Estimates, from a fitted model

Hi all, just a reminder that the ML-estimated Debye temperature of EuPd₁.₉Au₀.₁Si₂ is 330 K.
Hi all, just a reminder that the ML-estimated Debye temperature of Zr₄In₃ is 290 K.
Hi all, just a reminder that the ML-estimated Debye temperature of ZrCr₃Sb₅ is 290 K.
Hi all, just a reminder that the ML-estimated Debye temperature of La3Bi4Hf3 is 170 K.
Hi all, just a reminder that the ML-estimated Debye temperature of NbGaPt2 is 200 K.